Os(0001) on Ti-ended Ti2AlN(0001) (211 MAX structure) by ML-r²SCAN+rVV10 (remark: this method failed a lab check) => work of separation 6.3 J/m²
In (101)/corundum-type Ga2O3 (11−20) by ML-r²SCAN+rVV10 (remark: this method failed a lab check) => work of separation 0.7 J/m²
Au (001)/Bi2O3 (010) by ML-r²SCAN+rVV10 (remark: this method failed a lab check) => work of separation 0.7 J/m²
CuAu(101) on SnO2-ended BaSnO3(001) (cubic perovskite structure) by ML-r²SCAN+rVV10 (remark: this method failed a lab check) => work of separation 1.4 J/m²
Au (111)/TaB (101) by ML-r²SCAN+rVV10 (remark: this method failed a lab check) => work of separation 3.0 J/m²
Na(110) on MgF2(101) (rutile structure) by ML-r²SCAN+rVV10 (remark: this method failed a lab check) => work of separation 0.4 J/m²
Fe (110)/MgCO3 (10−14) by ML-r²SCAN+rVV10 (remark: this method failed a lab check) => work of separation 0.7 J/m²
V (110)/ZrSiO4 (101) by ML-r²SCAN+rVV10 (remark: this method failed a lab check) => work of separation 2.1 J/m²
Pb (111)/rutile-type TiO2 (110) by ML-r²SCAN+rVV10 (remark: this method failed a lab check) => work of separation 0.8 J/m²
CuAu (101)/NbO (110) by ML-r²SCAN+rVV10 (remark: this method failed a lab check) => work of separation 2.6 J/m²
RuAl (110)/CaO (110) by ML-r²SCAN+rVV10 (remark: this method failed a lab check) => work of separation 1.8 J/m²
Os (0001)/SnO (001) by ML-r²SCAN+rVV10 (remark: this method failed a lab check) => work of separation 2.0 J/m²
Sn (100)/YF3 (001) by ML-r²SCAN+rVV10 (remark: this method failed a lab check) => work of separation 0.4 J/m²
Bi (0001)/C-ended Ti3AlC (111) by ML-r²SCAN+rVV10 (remark: this method failed a lab check) => work of separation 1.3 J/m²
Sn (100)/TiAl-ended Ti3AlC (001) by ML-r²SCAN+rVV10 (remark: this method failed a lab check) => work of separation 2.0 J/m²
Ti (0001)/rutile-type TiO2 (100) by ML-r²SCAN+rVV10 (remark: this method failed a lab check) => work of separation 3.3 J/m²